# Predictions of a model fitted to DFT for known or invented materials (not simulated directly)

Task: estimate the ML-r²SCAN+rVV10 result for amorphous Hf23.2Al6.1Nb4.4O66.4 (remark: a learned potential made the glass).
Answer: ρ 7.95 g cm⁻³

Q: What does ML-r²SCAN+rVV10 give for amorphous Ba10.8Al9.3Si9.7P7.4O62.8 (remark: a learned potential made the glass)?
A: The formation energy relative to the pure elements is -3.08 eV per atom.